Estimates, from a fitted model

Columns: ML-estimated cell parameter c [ångströms]; ML-estimated hardness [GPa]
cerium magnesium germanide CeMgGe [P63/mmc, hexagonal] | 6.64, 4.13
Sm5Si3H [P63/mcm, hexagonal] | 7.06, 4.62
calcium rhodium arsenide CaRh2As2 [I4/mmm, tetragonal] | 11.03, 4.82